Machine-learning estimates, not calculations

## monoclinic O2Zr, defect pair of vanadium at an interstitial site and an O interstitial
ML-estimated HSE06 hybrid DFT results
binding energy (positive if they attract) (O_i(-2) + vanadium_i(+3) → O_i–vanadium_i(+1)): 1.99 eV